Neural-network predictions for materials that may not exist.

crystal	symmetry	functional	remark	highest zone-center phonon [cm⁻¹]
MnFeCrO4	Imma	ML-r2SCAN+U	without LO-TO splitting	652
RbKSeO3	P-3m1	ML-r²SCAN	without LO-TO splitting	816
FeS2O6	P-1	ML-r2SCAN+U	without LO-TO splitting	1220
ordered Ca3SbAs0.5P0.5	P2_1/c	ML-r2SCAN+rVV10	without LO-TO splitting	312
La6PtSe5	C2/m	ML-r2SCAN+rVV10	without LO-TO splitting	171
Na9NS3	Pm-3m	ML-r²SCAN	without LO-TO splitting	360
BeCr2S4	Fd-3m	ML-r²SCAN	without LO-TO splitting	492
YTa2NbO6	Cmcm	ML-r²SCAN	without LO-TO splitting	722